Predictions of a model fitted to DFT (not simulated directly)

## hexagonal Ga₃La [P6₃/mmc, #194]
ML-r²SCAN results
minimum reflectance of the dip: 58 %

## monoclinic Ca₃Rh₄Sn₂ [C2/m, #12]
ML-r²SCAN results
minimum reflectance of the dip: 46 %

## rhombohedral Al₄Ge₂LaNi [R3̄m, #166]
ML-r²SCAN results
minimum reflectance of the dip: 46 %

## rhombohedral Al₈HfSi₃Ti₄ [R3̄m, #166]
ML-r²SCAN results
minimum reflectance of the dip: 47 %

## monoclinic AuPd₈Zn₂ [C2/m, #12]
ML-r²SCAN results
minimum reflectance of the dip: 55 %

## Ca2Mg15Au2 [R-3m]
ML-r²SCAN results
minimum reflectance of the dip: 75 %

## Hf3GeP2 [Immm]
ML-r²SCAN results
minimum reflectance of the dip: 38 %

## tetragonal AlLa₃Zn₂ [P4/mmm, #123]
ML-r²SCAN results
minimum reflectance of the dip: 59 %

## SrTe8Pt9 [R3m]
ML-r²SCAN+rVV10 results
minimum reflectance of the dip: 44 %

## orthorhombic PrPt₂Si [Pnma, #62]
ML-r²SCAN results
minimum reflectance of the dip: 45 %

## monoclinic La₁₁P₄S₃Se₂Si₂ [P2/m, #10]
ML-r²SCAN+rVV10 results
minimum reflectance of the dip: 24 %

## monoclinic BeCu₂La₃N₂P₂Re [C2/m, #12]
ML-r²SCAN results
minimum reflectance of the dip: 36 %

## tetragonal Ag₃NiY₄ [P4/mmm, #123]
ML-r²SCAN results
minimum reflectance of the dip: 33 %

## trigonal AuBa₅In₃Pt₄Y₂ [P3m1, #156]
ML-r²SCAN results
minimum reflectance of the dip: 31 %

## La2Mn2Sn [Immm]
ML-r²SCAN results
minimum reflectance of the dip: 46 %

## Y2MgAl2 [Cmmm]
ML-r²SCAN results
minimum reflectance of the dip: 47 %

## Al6Fe3Pd5Rh [Pm]
ML-r²SCAN results
minimum reflectance of the dip: 44 %

## orthorhombic BaIrNi₃ [Imma, #74]
ML-r²SCAN results
minimum reflectance of the dip: 51 %

## cubic GaLi [Fd3̄m, #227]
ML-r²SCAN results
minimum reflectance of the dip: 54 %

## LaRhBi2 [Immm]
ML-r²SCAN+rVV10 results
minimum reflectance of the dip: 43 %

## monoclinic CaHf₃In₂N₆ [C2/m, #12]
ML-r²SCAN results
minimum reflectance of the dip: 18 %

## tetragonal AlCe₂Zn [P4/mmm, #123]
ML-r²SCAN results
minimum reflectance of the dip: 54 %

## monoclinic AgCa₂Pt₃ [Cm, #8]
ML-r²SCAN results
minimum reflectance of the dip: 48 %

## monoclinic MnPd₆Pt₅ [C2/m, #12]
ML-r²SCAN results
minimum reflectance of the dip: 64 %

## tetragonal Al₂RhZr [P4/mmm, #123]
ML-r²SCAN results
minimum reflectance of the dip: 41 %

## Ti3Rh2 [P4/mmm]
ML-r²SCAN results
minimum reflectance of the dip: 44 %

## orthorhombic BaCa₂Ge₄ [Immm, #71]
ML-r²SCAN results
minimum reflectance of the dip: 31 %

## Cu2ZrAl [Fm-3m]
ML-r²SCAN results
minimum reflectance of the dip: 37 %

## orthorhombic BiC₄Sc₈SiZn₂ [Pmm2, #25]
ML-r²SCAN results
minimum reflectance of the dip: 42 %

## orthorhombic Ca₂Ge₄Ho [Immm, #71]
ML-r²SCAN results
minimum reflectance of the dip: 36 %

## monoclinic Cu₂TeZn₆ [C2/m, #12]
ML-r²SCAN results
minimum reflectance of the dip: 61 %

## hexagonal C₆Zn₃Zr₄ [P6₃/mmc, #194]
ML-r²SCAN results
minimum reflectance of the dip: 34 %